Q: What does ML-DFT (r2SCAN) give for orthorhombic BaAu4Al (Cmmm)?
A: The elastic constant (C13) is 70 GPa.

Q: What does ML-DFT (r2SCAN) give for hexagonal SrIrO3 (P6_3/mmc)?
A: The elastic constant (C13) is 86 GPa.

Task: estimate the ML-DFT (r2SCAN) result for monoclinic Ba5Si4 (C2/m).
Answer: elastic constant (C13) 17 GPa

Q: What does ML-r2SCAN+rVV10 give for monoclinic La4Sb2BSe (P2/m)?
A: The elastic constant (C13) is 47 GPa.

Task: estimate the ML-DFT (r2SCAN) result for orthorhombic Nb4Ir5Ga (Pmmm).
Answer: elastic constant (C13) 196 GPa

Task: estimate the ML-DFT (r2SCAN) result for hexagonal Ho3(SeO3)4Br (P6_3mc).
Answer: elastic constant (C13) 33 GPa

Q: What does ML-DFT (r2SCAN) give for CuAg3IrOs6 (P3)?
A: The elastic constant (C13) is 149 GPa.

Task: estimate the ML-r2SCAN+U and HSE06 result for triclinic SrTiV4Cu2O15 (P1).
Answer: elastic constant (C13) 54 GPa

Task: estimate the ML-r2SCAN+rVV10 result for rhombohedral GeBi3 (R-3m).
Answer: elastic constant (C13) 30 GPa

Q: What does ML-DFT (r2SCAN) give for tetragonal BaVSnO6 (P-42_1m)?
A: The elastic constant (C13) is 54 GPa.

Task: estimate the ML-DFT (r2SCAN) result for orthorhombic HfAu5Si2 (Immm).
Answer: elastic constant (C13) 125 GPa

Q: What does ML-DFT (r2SCAN) give for monoclinic Ti2TaC2 (C2/c)?
A: The elastic constant (C13) is 123 GPa.

Q: What does ML-r2SCAN+U give for trigonal BaNiIrO6 (P312)?
A: The elastic constant (C13) is 66 GPa.

Task: estimate the ML-DFT (r2SCAN) result for orthorhombic CsTa4Cl11 (Pmma).
Answer: elastic constant (C13) 11 GPa

Q: What does ML-DFT (r2SCAN) give for BaTaSbO6 (P-31c)?
A: The elastic constant (C13) is 50 GPa.

Q: What does ML-r2SCAN+rVV10 give for tetragonal Ba2PtSSi2 (P-4m2)?
A: The elastic constant (C13) is 34 GPa.

Q: What does ML-DFT (r2SCAN) give for orthorhombic La4In6GaCu (Cmmm)?
A: The elastic constant (C13) is 40 GPa.

Q: What does ML-DFT (r2SCAN) give for K2Si4O9 (P-421m)?
A: The elastic constant (C13) is 28 GPa.

Q: What does ML-r2SCAN+rVV10 give for monoclinic La6Mo2TeSe3 (C2/m)?
A: The elastic constant (C13) is 45 GPa.

Task: estimate the ML-DFT (r2SCAN) result for In3Pd4Al2 (C2/m).
Answer: elastic constant (C13) 77 GPa

Task: estimate the ML-DFT (r2SCAN) result for Tm5Mg4Hf (P4/mmm).
Answer: elastic constant (C13) 43 GPa

Q: What does ML-DFT (r2SCAN) give for monoclinic TiVFe6 (C2/m)?
A: The elastic constant (C13) is 98 GPa.

Task: estimate the ML-DFT (r2SCAN) result for orthorhombic Ca4MgSc5In3Ir6 (Immm).
Answer: elastic constant (C13) 69 GPa

Q: What does ML-DFT (r2SCAN) give for orthorhombic La2FeAuSn4 (Amm2)?
A: The elastic constant (C13) is 56 GPa.